Machine-learning estimates, not calculations

| Crystal | Method | Remark | Ideal work of separation [J m-2] |
|---|---|---|---|
| hexagonal La (0001)/KLaO2 (0001) | ML-r2SCAN+rVV10 | this method failed a lab check: work of separation | 0.3 |
| Cmcm ScGe(010) on I41/amd Sn(110) | ML-r2SCAN+rVV10 | - | 1.5 |
| Zr (0001)/N-terminated tungsten carbide-structured TaN (10−12) | ML-r2SCAN+rVV10 | this method has passed no lab check, and failed one on pairs that react | 4.4 |
| Cmcm TiSi2(001) on P63/mmc Hf2S(10-12) | ML-r2SCAN+rVV10 | - | 3.4 |
| Ta (111)/Pd (111) | ML-r2SCAN+rVV10 | - | 4.9 |
| ZnGa2O4 (110)/AlInP2 (112) [zincblende (110)] | ML-r2SCAN+rVV10 | - | 1.7 |
| Zr3GeO8 (001)/ScTaO4 (010) | ML-r2SCAN+rVV10 | - | 2.4 |
| hexagonal NbN (10-12)/VFeSb (100) | ML-r2SCAN+rVV10 | this method failed a lab check: work of separation | 4 |
| Y (0001)/baddeleyite-structured HfO2 (001) | ML-r2SCAN+rVV10 | this method failed a lab check: a work of adhesion's change between two substrates | 2.3 |
| TaIr3 (111)/Pt (100) | ML-r2SCAN+rVV10 | - | 5.1 |
| Pt(001) on Ga2O3(100) (β-gallia structure) | ML-r2SCAN+rVV10 | this method failed a lab check: a work of adhesion's change between two substrates | 0.9 |
| FeSn (10-10)/CdTe (111)A | ML-r2SCAN+rVV10 | this method failed a lab check: work of separation | 0.8 |
| NbB2 (0001)/MnIr (112) | ML-r2SCAN+rVV10 | - | 4.8 |
| Ta2N (0001)/CdTe (111)B | ML-r2SCAN+rVV10 | this method failed a lab check: work of separation | 2.6 |
| RuB2 (110)/CoAl (110) | ML-r2SCAN+rVV10 | - | 4.5 |
| P4/mmm FePt(001) on Im-3m Fe(100) | ML-r2SCAN+rVV10 | - | 4.4 |
| Cr (100)/ZrMo2 (110) | ML-r2SCAN+rVV10 | - | 3.9 |
| Hf3Ge2 (100)/WN (0001) | ML-r2SCAN+rVV10 | - | 4.4 |
| tetragonal MoO2 (101)/Hf (10-11) | ML-r2SCAN+rVV10 | - | 4.1 |
| Sm (0001)/Ag3Sn (021) | ML-r2SCAN+rVV10 | - | 2.3 |
| YGe3 (010)/BaSnO3 (110) | ML-r2SCAN+rVV10 | this method failed a lab check: work of separation | 2.5 |
| RuO2 (101)/AuSn (0001) | ML-r2SCAN+rVV10 | - | 1.4 |
| NiSb (10-11)/LaRh (010) | ML-r2SCAN+rVV10 | - | 2.1 |
| R-3c Zr3O(0001) on Fd-3m ZnGa2O4(111) | ML-r2SCAN+rVV10 | this method failed a lab check: work of separation | 3.6 |
| LiPd (10-11)/MgO (100) | ML-r2SCAN+rVV10 | this method failed a lab check: work of separation | 0.8 |
| LaRu2 (110)/ZnSnF6 (01-12) | ML-r2SCAN+rVV10 | this method failed a lab check: work of separation | 2.3 |
| TmIn3 (110)/V3Si (100) | ML-r2SCAN+rVV10 | - | 2.8 |
| RbCaF3 (100)/SnO (001) | ML-r2SCAN+rVV10 | - | 0.2 |
| RuAl (110)/NdPt2 (110) | ML-r2SCAN+rVV10 | - | 3.4 |
| I4/mcm W2B(101) on R-3m TlErS2(0001) | ML-r2SCAN+rVV10 | this method failed a lab check: work of separation | 0.9 |
| Al (111)/Ta2B (101) | ML-r2SCAN+rVV10 | - | 3.8 |
| FeCo (110)/PtCoO2 (11-20) | ML-r2SCAN+rVV10 | - | 3.1 |